Machine-learning estimates, not calculations

zircon (ZrSiO4), molybdenum dopant on a zirconium site next to a phosphorus dopant on a silicon site by surrogate HSE -> binding energy for E_F at midgap (energy cost of separating the pair) -0.17 eV
hexagonal boron nitride, nitrogen-on-boron antisite defect next to a nickel interstitial by estimated HSE -> binding energy for neutral pair from neutral constituents (energy cost of separating the pair) 2 eV
zinc-blende InP [F-43m], Ag on In's site next to interstitial F by ML-estimated HSE -> binding energy for neutral pair from neutral constituents (energy cost of separating the pair) 0.81 eV
α-quartz silicon dioxide [P3_221], germanium dopant on a silicon site next to a copper interstitial by ML-estimated HSE -> binding energy for Ge(Si)^{0} + Cu(i)^{-} -> (Ge(Si)-Cu(i))^{-} (energy cost of separating the pair) 1.75 eV
magnesia [Fm-3m], fluorine dopant on an oxygen site next to a manganese interstitial by estimated HSE -> binding energy for F(O)^{+} + Mn(i)^{-} -> (F(O)-Mn(i))^{0} (energy cost of separating the pair) 1.12 eV
monoclinic HfO2 [P21/c], S on O's site next to interstitial Be by estimated HSE -> binding energy for E_F at the CBM (energy cost of separating the pair) 0.55 eV
beta-Si3N4 [P63/m], Ga on Si's site next to O on N's site by ML-predicted HSE -> binding energy for neutral pair from neutral constituents (energy cost of separating the pair) 4.87 eV
beta-Ga2O3 [C2/m], C on O's site next to interstitial Ni by ML-predicted HSE -> binding energy for C(O)^{2+} + Ni(i)^{2+} -> (C(O)-Ni(i))^{4+} (energy cost of separating the pair) -0.55 eV
wurtzite beryllia [P6_3mc], hafnium dopant on a beryllium site next to a fluorine interstitial by estimated HSE -> binding energy for Hf(Be)^{2+} + F(i)^{0} -> (Hf(Be)-F(i))^{2+} (energy cost of separating the pair) 0.54 eV
2H-molybdenum(IV) sulfide, carbon dopant on a sulfur site next to a hafnium dopant on a molybdenum site by ML-estimated HSE -> binding energy for C(S)^{0} + Hf(Mo)^{0} -> (C(S)-Hf(Mo))^{0} (energy cost of separating the pair) 0.6 eV
wurtzite aluminium nitride, lithium interstitial next to interstitial nitrogen by ML-HSE -> binding energy for Li(i)^{+} + N(i)^{0} -> (Li(i)-N(i))^{+} (energy cost of separating the pair) 0.54 eV
bixbyite In2O3 [Ia-3], Sb on In's site next to interstitial In by ML-estimated HSE -> binding energy for Sb(In)^{2+} + In(i)^{+} -> (Sb(In)-In(i))^{3+} (energy cost of separating the pair) -0.57 eV